Machine-learning estimates, not calculations

crystal	symmetry	case	functional	result
monoclinic HfO2	P21/c	Si on O's site next to W on Hf's site	surrogate HSE06	E_b for Si_O^- + W_Hf^+ ⇌ (Si_O-W_Hf)^0 (positive = bound) 2.4 eV
diamond cubic Si	Fd-3m	Ag on Si's site next to As on Si's site	ML-estimated HSE06	E_b for neutral defects (positive = bound) 1.42 eV
wurtzite GaN	P63mc	Y incorporated on the Ga sublattice paired with a N self-interstitial	surrogate HSE06	E_b for neutral defects (positive = bound) 0.32 eV
α-Al2O3	R-3c	In incorporated on the Al sublattice paired with Zr incorporated on the Al sublattice	ML-estimated HSE06	E_b for E_F at midgap (positive = bound) 0.09 eV
4H-SiC	P63mc	Pd on Si's site next to Se on Si's site	ML-HSE06	E_b for Pd_Si^0 + Se_Si^2+ ⇌ (Pd_Si-Se_Si)^2+ (positive = bound) 0.18 eV